Machine-learning estimates, not calculations

HfO2 (space group P21/c), vanadium migration by the interstitial mechanism, monoclinic, charge +2 by surrogate hybrid DFT (HSE06) => migration barrier 2.85 eV
baddeleyite (ZrO2), As_Zr-Ti_Zr complex by surrogate HSE06 => binding energy for E_F pinned at the conduction band's bottom -0.31 eV
Si2N2O (space group Cmc21), 1NN complex of substitutional Fe on the Si site with Mn on the Si sublattice by ML-predicted HSE06 => fixed-charge binding energy (q = -4) -1.94 eV
2H-WSe2, Al on W's site next to Hf on W's site by ML-predicted HSE06 => binding energy (positive if they attract) (Al_W(-1) + Hf_W(-1) → Al_W–Hf_W(-2)) 0 eV
2H-MoS2, rhenium replacing a molybdenum atom next to a rhenium atom occupying a molybdenum site by estimated HSE06 => complex binding energy with E_F at mid-gap -0.26 eV
wurtzite AlN, 1NN complex of P substituting for Al with the C_N substitutional defect by surrogate HSE06 => binding energy (positive if they attract) (C_N(-1) + P_Al(0) → C_N–P_Al(-1)) 1.04 eV
α-Al2O3, In on Al's site next to Mg on Al's site by surrogate HSE06 (remark: shallow levels aren't counted) => -1/-3 charge-state transition energy above the VBM 8.1 eV
diamond cubic Si (space group Fd-3m), extra, interstitial manganese atom next to a silicon interstitial by ML-predicted HSE06 => E_B (neutral) 2.36 eV